* Ag2NaAl3F12 (R-3m): ML-r2SCAN hole mass 31.9 m_e
* Y2NiTcGa4 (Amm2): ML-r2SCAN plasma frequency 3.21 eV